CaNiPd3O8 [R-3m] | ML-r2SCAN | bulk modulus B: 88 GPa
Ba2P7I [P213] | ML-r2SCAN | bulk modulus B: 27.5 GPa
FeSc₄O₇ [P2₁/m, monoclinic] | ML-r2SCAN+U | bulk modulus B: 177 GPa
Zr2GaB2 [P4/mbm] | ML-r2SCAN | bulk modulus B: 169 GPa
ZnCd₇Ni₁₆Sb₄As₁₂ [P6₃mc, hexagonal] | ML-r2SCAN | bulk modulus B: 114 GPa
KGaO₂ [R3̄m, rhombohedral] | ML-r2SCAN | bulk modulus B: 128 GPa
Mg₃Sn₅Te₃Se₃ [Imm2, orthorhombic] | ML-r2SCAN+rVV10 | bulk modulus B: 39.6 GPa
YSc5Cr14Cd7Co14 [R-3m] | ML-r2SCAN | bulk modulus B: 101 GPa
Mn₃La₂CrO₉ [P3c1, trigonal] | ML-r2SCAN+U | bulk modulus B: 177 GPa
V₃Fe₁₀Rh₂Se₁₇ [Amm2, orthorhombic] | ML-r2SCAN+rVV10 | bulk modulus B: 47.0 GPa
LiCuMgSe₂ [P1̄, triclinic] | ML-r2SCAN | bulk modulus B: 46.3 GPa
CaPb₄S₅ [I4/m, tetragonal] | ML-r2SCAN+rVV10 | bulk modulus B: 60 GPa
Cu₃AlS₄ [P4̄3m, cubic] | ML-r2SCAN | bulk modulus B: 84 GPa
Ac₉Y₃SiGe₃S₈ [C2/c, monoclinic] | ML-r2SCAN | bulk modulus B: 67 GPa
Sc₄CuGa₃ [R3̄m, rhombohedral] | ML-r2SCAN | bulk modulus B: 88 GPa
Sc₉Ga₄Sn₈Pd₆ [P6̄2m, hexagonal] | ML-r2SCAN | bulk modulus B: 98 GPa
CaZn₇Ni₂O₁₀ [C2/m, monoclinic] | ML-r2SCAN | bulk modulus B: 173 GPa
Ca₃Ni₂₀Ge₆ [Fm3̄m, cubic] | ML-r2SCAN | bulk modulus B: 154 GPa
SrCa₂LaRh [P4/mmm, tetragonal] | ML-r2SCAN | bulk modulus B: 29.7 GPa
AsMnC [P4/nmm, tetragonal] | ML-r2SCAN+rVV10 | bulk modulus B: 65 GPa
NbCoRuGe [F4̄3m, cubic] | ML-r2SCAN | bulk modulus B: 223 GPa
LiGe6 [Pm-3m] | ML-PBEsol | bulk modulus B: 60 GPa
AgGaSe2 [I-42d] | ML-r2SCAN+rVV10 | bulk modulus B: 61 GPa
Zr₃InFe₃PPb₈ [P4/mmm, tetragonal] | ML-r2SCAN | bulk modulus B: 68 GPa